Surrogate-model predictions for real and hypothetical materials (not calculations)

interface between Co3Ag and a-Al2O3; ML-r2SCAN (remark: a learned potential made the glass); ideal work of separation with unrelaxed surfaces 0.7 J/m^2
Nb3Co on amorphous HfO2; ML-r2SCAN (remark: a learned potential made the glass); ideal work of separation with unrelaxed surfaces 3.0 J/m^2
interface between FeRu and a-HfO2, with 4.5 O/nm² at the interface; ML-r2SCAN (remark: a learned potential made the glass); ideal work of separation with unrelaxed surfaces 2.3 J/m^2
interface between RuV and a-HfSiO4, with 7 O/nm² at the interface; ML-r2SCAN (remark: a learned potential made the glass); ideal work of separation with unrelaxed surfaces 1.5 J/m^2
interface between Ru3Sb and a-Al2O3, with 4.5 O/nm² at the interface; ML-r2SCAN (remark: a learned potential made the glass); ideal work of separation with unrelaxed surfaces 1.7 J/m^2
interface between W3Os and a-ZrO2; ML-r2SCAN (remark: a learned potential made the glass); ideal work of separation with unrelaxed surfaces 3.2 J/m^2
Ru3Ca on amorphous Al2O3; ML-r2SCAN (remark: a learned potential made the glass); ideal work of separation with unrelaxed surfaces 2.0 J/m^2
interface between crystalline MoRu and a-Al2O3, with 4.5 O/nm² at the interface; ML-r2SCAN (remark: a learned potential made the glass); ideal work of separation with unrelaxed surfaces 2.1 J/m^2
interface between crystalline Ni3Ta and a-ZrO2, with 7 O/nm² at the interface; ML-r2SCAN (remark: a learned potential made the glass); ideal work of separation with unrelaxed surfaces 3.3 J/m^2
Hf3Cr on amorphous SiO2; ML-r2SCAN (remark: a learned potential made the glass); ideal work of separation with unrelaxed surfaces 3.2 J/m^2
interface between largely disordered BeZn and a-Al2O3; ML-r2SCAN (remark: a learned potential made the glass); ideal work of separation with unrelaxed surfaces 2.1 J/m^2
interface between W3Ta and a-SiO2; ML-r2SCAN (remark: a learned potential made the glass); ideal work of separation with unrelaxed surfaces 2.1 J/m^2
interface between Hf3Mo and a-ZrO2, with 7 O/nm² at the interface; ML-r2SCAN (remark: a learned potential made the glass); ideal work of separation with unrelaxed surfaces 3.5 J/m^2
Sn3Tc on amorphous Al2O3; ML-r2SCAN (remark: a learned potential made the glass); ideal work of separation with unrelaxed surfaces 0.4 J/m^2
interface between Al3Cu and a-HfSiO4; ML-r2SCAN (remark: a learned potential made the glass); ideal work of separation with unrelaxed surfaces 1.1 J/m^2
interface between crystalline Mo3HfC4 and a-HfO2; ML-r2SCAN (remark: a learned potential made the glass); ideal work of separation with unrelaxed surfaces 1.7 J/m^2